formula & space group & functional & bulk resistivity at room temperature [uOhm cm] \\
\hline
SrAg2Si2 & I4/mmm & ML-DFT-r2SCAN & 10.2 \\